Estimates for ideal, clean interfaces

At the ML-estimated r2SCAN+rVV10 level, Pm-3m TmTl(110) on Cmc21 Rb2S3(010) (remark: this method failed a lab check: work of separation) shows a work of separation (WoS) of 2.1 J/m^2.